{"formula": "ScSb3O6", "sg": "P21/m", "case": "neutral O vacancy, O-rich", "xc": "ML-r2SCAN+rVV10", "energy of formation [eV]": 3.40}
{"formula": "Rb3Al2Co3F16", "sg": "Cmmm", "case": "neutral Al vacancy, under aluminum-rich conditions", "xc": "ML-r2SCAN+U", "energy of formation [eV]": 12.57}
{"formula": "Fe2TiAs", "sg": "Fm-3m", "case": "neutral Fe vacancy, under iron-rich conditions", "xc": "ML-r2SCAN", "energy of formation [eV]": -0.26}
{"formula": "MnNbTaO6", "sg": "P42nm", "case": "neutral O vacancy, O-rich", "xc": "ML-r2SCAN+U", "energy of formation [eV]": 5.98}
{"formula": "Sn5C", "sg": "Pmma", "case": "neutral Sn vacancy, under tin-rich conditions", "xc": "ML-r2SCAN", "energy of formation [eV]": 1.33}
{"formula": "NiTm2S4", "sg": "Fd-3m", "case": "neutral S vacancy, S-rich", "xc": "ML-r2SCAN", "energy of formation [eV]": 3.30}
{"formula": "Ni2C", "sg": "Pnnm", "case": "neutral C vacancy, under carbon-rich conditions", "xc": "ML-r2SCAN", "energy of formation [eV]": 0.15}
{"formula": "DyAgIn", "sg": "P63mc", "case": "neutral Ag vacancy, under silver-rich conditions", "xc": "ML-r2SCAN", "energy of formation [eV]": 1.07}
{"formula": "La21Mn8C12Au7", "sg": "Fm-3m", "case": "neutral Au vacancy, under gold-rich conditions", "xc": "ML-r2SCAN", "energy of formation [eV]": 1.67}
{"formula": "NiS2Au", "sg": "P4/mmm", "case": "neutral Au vacancy, under gold-rich conditions", "xc": "ML-r2SCAN", "energy of formation [eV]": 0.73}
{"formula": "CoIn2N3", "sg": "P-4m2", "case": "neutral N vacancy, under nitrogen-rich conditions", "xc": "ML-r2SCAN", "energy of formation [eV]": -0.07}
{"formula": "BaSrAuZn", "sg": "Amm2", "case": "neutral Sr vacancy, under strontium-rich conditions", "xc": "ML-r2SCAN", "energy of formation [eV]": 1.65}
{"formula": "CdFePa2O8", "sg": "I-4", "case": "neutral O vacancy, under oxygen-rich conditions", "xc": "ML-r2SCAN", "energy of formation [eV]": 1.33}
{"formula": "Na2Pb2S3", "sg": "P-3m1", "case": "neutral Pb vacancy, under lead-rich conditions", "xc": "ML-r2SCAN+rVV10", "energy of formation [eV]": 2.55}
{"formula": "CdAl2S4", "sg": "Fd-3m", "case": "neutral S vacancy, under sulfur-rich conditions", "xc": "ML-r2SCAN+rVV10", "energy of formation [eV]": 3.33}
{"formula": "TiSi3", "sg": "Cmcm", "case": "neutral Ti vacancy, under titanium-rich conditions", "xc": "ML-r2SCAN", "energy of formation [eV]": 3.40}
{"formula": "HfN", "sg": "Fm-3m", "case": "neutral N vacancy, under nitrogen-rich conditions", "xc": "ML-r2SCANh", "energy of formation [eV]": 3.53}
{"formula": "CdInAsS", "sg": "R3m", "case": "neutral In vacancy, under indium-rich conditions", "xc": "ML-r2SCAN", "energy of formation [eV]": 3.90}
{"formula": "Li2Si(CN2)3", "sg": "R-3c", "case": "neutral Li vacancy, under lithium-rich conditions", "xc": "ML-r2SCAN", "energy of formation [eV]": 4.30}
{"formula": "LuNbO4", "sg": "I41/amd", "case": "neutral Lu vacancy, under lutetium-rich conditions", "xc": "ML-r2SCAN", "energy of formation [eV]": 15.76}
{"formula": "TaRuP", "sg": "P-62m", "case": "neutral Ta vacancy, Ta-rich", "xc": "ML-r2SCAN", "energy of formation [eV]": 1.20}
{"formula": "Zr8Ta2Sn2CS17", "sg": "P63/mmc", "case": "neutral C vacancy, C-rich", "xc": "ML-r2SCAN", "energy of formation [eV]": 1.37}
{"formula": "MgPtAs", "sg": "Pnma", "case": "neutral As vacancy, under arsenic-rich conditions", "xc": "ML-r2SCAN", "energy of formation [eV]": 1.30}
{"formula": "BaV6GeC4", "sg": "Pmm2", "case": "neutral Ge vacancy, under germanium-rich conditions", "xc": "ML-r2SCAN", "energy of formation [eV]": 1.98}